A fitted model's guesses for materials that may not exist:

## In4Sn3AgSe8 (C2/c)
ML-r2SCAN+rVV10 results
V/N: 25.2 A^3/atom

## AuSbS (P-1)
ML-DFT-r2SCAN results
V/N: 25.1 A^3/atom